Estimated by a model fitted to DFT

When rhombohedral NiS(11-20) deposited on cubic C(111) is calculated with surrogate r²SCAN+rVV10 (remark: this method failed a lab check: work of separation), the ideal work of separation is 3.03 J/m2.

We ran surrogate r²SCAN+rVV10 on tetragonal Ta<sub>3</sub>B<sub>2</sub>(111) deposited on cementite-type Cr<sub>3</sub>C(010) and found that its ideal work of separation is 6.86 J/m2.

When cubic Rb<sub>2</sub>O(111) deposited on hexagonal CaAgP(10-10) is calculated with surrogate r²SCAN+rVV10, the ideal work of separation is 1.08 J/m2.

When WC-type ZrTe(10-11) deposited on rhombohedral NdAlO<sub>3</sub>(10-14) is calculated with surrogate r²SCAN+rVV10 (remark: this method failed a lab check: work of separation), the ideal work of separation is 1.75 J/m2.

When Pnnm PtGe2(110) on P4/mmm SrNb4O6(001) is calculated with surrogate r²SCAN+rVV10, the ideal work of separation is 1.19 J/m2.

We ran surrogate r²SCAN+rVV10 on P63/mmc Lu(10-11) on F-43m AlSb(110) (remark: this method failed a lab check: work of separation) and found that its ideal work of separation is 2.11 J/m2.

When Pb(111) on a NbC(001) substrate is calculated with surrogate r²SCAN+rVV10 (remark: this method has passed no lab check, and failed one on pairs that react), the ideal work of separation is 0.95 J/m2.

We ran surrogate r²SCAN+rVV10 on tetragonal Ta<sub>3</sub>B<sub>2</sub>(110) deposited on cubic TiN(100) and found that its ideal work of separation is 2.65 J/m2.